Crystal; Symmetry; Method; Longitudinal sound velocity [km s⁻¹]
Ag2B2TeS3; C2; ML-DFT-r2SCAN; 4.7
intermetallic Rh2VIn; P4/mmm, No. 123; ML-DFT-r2SCAN; 5.4
Sr2VN3 (strontium vanadium nitride); Cmc21, No. 36; ML-DFT-r2SCAN; 5.6
Sb3MoAu2; Imm2, No. 44; ML-DFT-r2SCAN; 3.7
ScAgNiSe3; P21/m; ML-DFT-r2SCAN; 3.5
intermetallic WNiPt6; P4/mmm, No. 123; ML-DFT-r2SCAN; 4.5
intermetallic BaLa4Pd; C2/c, No. 15; ML-DFT-r2SCAN; 2.5
zinc diarsenide; C2/c, No. 15; ML-DFT-r2SCAN; 4.5
S4GeC2Bi; P-6m2, No. 187; ML-DFT-r2SCAN; 3.4
CuSn(SO4)2; P-1; ML-DFT-r2SCAN; 4.8
intermetallic Ba56Ca8GaCo7; C2, No. 5; ML-DFT-r2SCAN; 2.2
intermetallic Y12Ni6Ag; Fd-3m, No. 227; ML-DFT-r2SCAN; 4.1